formula & method & Ec − EF at the interface [eV] \\
\hline
Sc2Si2O7(110)–Pt3Sn(111) interface & ML-r2SCAN+rVV10 with HSE06 band edges & 2.49 \\
HfGeO4(001)–Ti(0001) interface & ML-r2SCAN+rVV10 with HSE06 band edges & 1.67 \\